Learned estimates of DFT results for possibly hypothetical materials

C6H2IF3 (space group Pc, monoclinic) | ML-HSE06 | predicted band gap in the presence of spin-orbit coupling: 4.45 eV